Rough figures, taken from calculations and perturbed at random

When Si at a site normally held by C adjacent to one C atom in an interstitial position in 4H-SiC is calculated with approximate HSE06 (remark: Si_C–C_i(+2) has rearranged away from the named sites), the energy of the +2/0 transition above the valence band top is 2.12 eV.
We ran approximate HSE06 on substitutional In on the Hf sublattice next to a Li_i interstitial in monoclinic HfO2 (remark: some electrons of In_Hf–Li_i(-2) may be the host's own) and found that its ε(0/-2) above the valence band maximum is 5.43 eV.
When substitutional Zn on the Al site and Li at a site normally held by Al side by side in wurtzite AlN is calculated with approximate HSE06, the ε(0/-1) referenced to the valence band edge is 1.31 eV.
We ran approximate HSE06 on the first-neighbour pair formed by Hf at a site normally held by Al and a single H interstitial in theta-Al2O3 and found that its transition level above valence band (+2/0) is 3.36 eV.